{"formula": "La₂NiRhO₆", "sg": "C2/m", "xc": "ML-HSE06", "predicted Eg [eV]": 1.26}